Estimates, from a fitted model

For each compound: ML-estimated thermal conductivity κ [W/(m K)]; ML-estimated volume per atom [Å³/atom]; ML-estimated Knoop hardness [GPa]; ML-estimated melting point [K]
AsCoO, 10.6 12.1 12.4 1507
CsAg5S3, 0.228 23 0.61 1042
ZnP, 3.11 17.5 5.2 1174
La2Te2O7, 1.78 15.8 3.93 1548
Sm5Te7, 0.91 31 2.31 1897
Rb3Ni2Ag6Au4F25, 0.63 15.8 2.03 766
Cu1.7Ag0.3O3, 7.4 10.4 6.6 1050
Eu2Cd7Ge3P10, 2.07 23 4.16 1221
AlSe, 14.3 24 1.82 1375
CsRb6GdW5O20, 1.22 19.0 2.83 1276
CrAs2, 6.4 16.1 7.1 1324
Fe2P3CoSe9, 3.49 22 2.51 1008
CaH2S2, 7.1 18.4 1.42 847
KY(MoO4)2, 3.06 14.6 3.67 1405
Na0.25Ca0.75Fe2As2, 2.36 17.4 3.94 1377
Ca12YFe4, 3.72 33 1.23 941